At the ML-r2SCAN level, Li8Ba3Ca3Si4N12 [P2] shows an estimated band-gap energy of 2.42 eV.